Estimated by a model fitted to DFT

At the ML-r²SCAN+rVV10 level, the Nb2GaC(0001) [P6_3/mmc]/Zr3Si(110) [P4_2/n] interface shows a work of separation of 4.2 J/m². According to ML-r²SCAN+rVV10, the Sr2SnS4(010) [Ama2]/Ca2Ta2O7(110) [Fd-3m] interface has a work of separation of 0.9 J/m². According to ML-r²SCAN+rVV10, the ScSi(111) [Cmcm]/TiO2(110) [P4_2/mnm] interface (remark: this method failed a lab check: work of separation) has a work of separation of 1.7 J/m². According to ML-r²SCAN+rVV10, P4/mbm Hf3Si2(100) on Pm-3m PaIr3(100) has a work of separation of 5.6 J/m². At the ML-r²SCAN+rVV10 level, P63/mmc Cd(0001) on R-3m Ti5Al2C3(0001) shows a work of separation of 3.2 J/m². At the ML-r²SCAN+rVV10 level, Fdd2 Y3Ge5(011) on P-1 HfZrO4(001) [baddeleyite (001)] (remark: this method failed a lab check: work of separation) shows a work of separation of 1.3 J/m². According to ML-r²SCAN+rVV10, La(111) on MoSi2(101) (molybdenum disilicide structure) (remark: this method has passed no lab check, and failed one on pairs that react) has a work of separation of 3.2 J/m². According to ML-r²SCAN+rVV10, P63/mmc AlTi4N3(0001) on R-3c CaCO3(0001) (remark: this method failed a lab check: work of separation) has a work of separation of 1.7 J/m². At the ML-r²SCAN+rVV10 level, Pnma TcP3(100) on I41/a CaMoO4(101) shows a work of separation of 0.5 J/m². At the ML-r²SCAN+rVV10 level, the Sn(110) [I4_1/amd]/ZrIr3(100) [Pm-3m] interface shows a work of separation of 3.9 J/m². At the ML-r²SCAN+rVV10 level, Fm-3m Cu(100) on Imm2 SrSi6N8(010) (remark: this method failed a lab check: work of separation) shows a work of separation of 2 J/m². At the ML-r²SCAN+rVV10 level, P6/mmm YB2(10-10) on Fm-3m Co2FeSi(111) shows a work of separation of 6.3 J/m².